{"formula": "LiCaP (lithium calcium phosphide)", "sg": "P-1", "xc": "ML-r2SCAN0", "electronic contribution to the dielectric constant": 6.37}